Rough figures, taken from calculations and perturbed at random

| crystal | case | functional | remark | -4/-6 thermodynamic level (from VBM) [eV] |
|---|---|---|---|---|
| monoclinic HfO2 | 1NN complex of interstitial N with an extra N atom between lattice sites | approximate HSE06 | the host may rearrange around N_i–N_i(-4); N_i–N_i(-4) may not be converged; N_i–N_i(-6) can rearrange into a lower defect; N_i–N_i(-6) is lower with its parts further apart; the host may rearrange around N_i–N_i(-6); N_i–N_i(-6) may not be converged | 5.23 |